Estimated by a model fitted to DFT

ML-DFT-HSE06 predicts that a Be interstitial next to a substitutional F impurity in Si has a pairing energy for (F_Si-Be_i)²⁺ from F_Si⁺ + Be_i⁺ (energy released on pairing) of 1.77 eV.

ML-predicted DFT-HSE06 predicts that a H interstitial next to a substitutional Pt impurity in diamond (C) has a pairing energy for (Pt_C-H_i)⁻ from Pt_C⁻ + H_i⁰ (energy released on pairing) of 2.34 eV.

ML-DFT-HSE06 predicts that a Ni interstitial next to a Co interstitial in InP has a pairing energy for (Co_i-Ni_i)⁺ from Co_i⁺ + Ni_i⁰ (energy released on pairing) of 0.21 eV.

surrogate DFT-HSE06 predicts that interstitial Na next to interstitial Na in β-Si3N4 in P63/m has a pairing energy for (Na_i-Na_i)⁰ from Na_i⁻ + Na_i⁺ (energy released on pairing) of 1.65 eV.

ML-DFT-HSE06 gives substitutional W on the Hf site next to substitutional C on the O site in m-HfO2 a pairing energy for (C_O-W_Hf)²⁻ from C_O²⁻ + W_Hf⁰ (energy released on pairing) of 0.7 eV.

ML-estimated DFT-HSE06 gives a C interstitial next to substitutional Hf on the Si site in α-quartz SiO2 a pairing energy for (Hf_Si-C_i)⁺ from Hf_Si⁰ + C_i⁺ (energy released on pairing) of 0.47 eV.

ML-estimated DFT-HSE06 predicts that substitutional C on the Se site next to substitutional Al on the W site in 2H-WSe2 has a pairing energy for (Al_W-C_Se)⁰ from Al_W⁰ + C_Se⁰ (energy released on pairing) of 0.5 eV.

surrogate DFT-HSE06 predicts that a K interstitial next to a H interstitial in α-quartz GeO2 in No. 152 has a pairing energy for (H_i-K_i)⁰ from H_i⁻ + K_i⁺ (energy released on pairing) of 1.8 eV.

ML-DFT-HSE06 predicts that Al on Hf's site next to S on O's site in HfZrO4 in Pc (an ordered alloy) has a pairing energy for (Al_Hf-S_O)³⁺ from Al_Hf⁻ + S_O⁴⁺ (energy released on pairing) of 2.99 eV.

estimated DFT-HSE06 gives substitutional W on the Zr site next to substitutional I on the O site in m-ZrO2 a pairing energy for EF at the CBM (energy released on pairing) of 1.04 eV.

estimated DFT-HSE06 gives substitutional Y on the Al site next to substitutional Li on the Al site in sapphire (Al2O3) a pairing energy for neutral defects (energy released on pairing) of 0.74 eV.

estimated DFT-HSE06 gives substitutional Na on the Sc site next to substitutional F on the O site in C-type Sc2O3 a pairing energy for (F_O-Na_Sc)⁺ from F_O⁺ + Na_Sc⁰ (energy released on pairing) of 0.58 eV.

ML-estimated DFT-HSE06 predicts that substitutional Nb on the Sr site next to substitutional K on the Sr site in tetragonal SrTiO3 in No. 140 has a pairing energy for (K_Sr-Nb_Sr)⁰ from K_Sr⁻ + Nb_Sr⁺ (energy released on pairing) of 0 eV.

estimated DFT-HSE06 gives a Si vacancy next to substitutional Cr on the C site in 4H-SiC a pairing energy for (Cr_C-V_Si)⁻ from Cr_C⁰ + V_Si⁻ (energy released on pairing) of 4.8 eV.

ML-DFT-HSE06 predicts that In on Si's site next to a vacancy of Si in zinc-blende SiGe in F-43m (an ordered alloy) has a pairing energy for EF at the CBM (energy released on pairing) of -0.2 eV.

ML-DFT-HSE06 gives Sc on Ga's site next to interstitial Cu in wurtzite GaN in P63mc a pairing energy for (Sc_Ga-Cu_i)²⁺ from Sc_Ga⁰ + Cu_i²⁺ (energy released on pairing) of 0.28 eV.

ML-estimated DFT-HSE06 predicts that substitutional Zn on the Al site next to substitutional Nb on the Al site in AlN has a pairing energy for (Nb_Al-Zn_Al)⁰ from Nb_Al⁺ + Zn_Al⁻ (energy released on pairing) of 0.71 eV.

surrogate DFT-HSE06 gives substitutional Na on the Mg site next to substitutional Lu on the Mg site in MgO a pairing energy for EF at the CBM (energy released on pairing) of 0.35 eV.

ML-estimated DFT-HSE06 gives substitutional Re on the Zn site next to substitutional Mo on the Zn site in ZnO a pairing energy for (Mo_Zn-Re_Zn)⁴⁺ from Mo_Zn²⁺ + Re_Zn²⁺ (energy released on pairing) of -1.63 eV.

ML-DFT-HSE06 gives a H interstitial next to a Cu interstitial in zinc-blende BN a pairing energy for (Cu_i-H_i)³⁺ from Cu_i²⁺ + H_i⁺ (energy released on pairing) of -1.2 eV.

ML-estimated DFT-HSE06 predicts that a Na interstitial next to substitutional Ag on the Hf site in HfSiO4 in No. 141 has a pairing energy for (Ag_Hf-Na_i)²⁻ from Ag_Hf³⁻ + Na_i⁺ (energy released on pairing) of 2.08 eV.

ML-estimated DFT-HSE06 predicts that In on Be's site next to Ti on Be's site in wurtzite BeO in P63mc has a pairing energy for neutral defects (energy released on pairing) of 1.12 eV.

ML-DFT-HSE06 gives Mg on Y's site next to interstitial F in cubic Y2O3 in Ia-3 a pairing energy for (Mg_Y-F_i)⁰ from Mg_Y⁰ + F_i⁰ (energy released on pairing) of 1.1 eV.

surrogate DFT-HSE06 predicts that a Mn interstitial next to substitutional Mo on the La site in hexagonal La2O3 has a pairing energy for (Mo_La-Mn_i)⁶⁺ from Mo_La³⁺ + Mn_i³⁺ (energy released on pairing) of -0.45 eV.

ML-estimated DFT-HSE06 predicts that substitutional In on the Al site next to substitutional Ca on the La site in rhombohedral perovskite LaAlO3 has a pairing energy for EF at midgap (energy released on pairing) of 0.05 eV.

surrogate DFT-HSE06 gives substitutional N on the S site next to substitutional La on the Mo site in 2H-MoS2 in No. 194 a pairing energy for neutral defects (energy released on pairing) of 1.03 eV.

estimated DFT-HSE06 predicts that an O interstitial next to substitutional C on the O site in rutile SnO2 in No. 136 has a pairing energy for neutral defects (energy released on pairing) of 3.42 eV.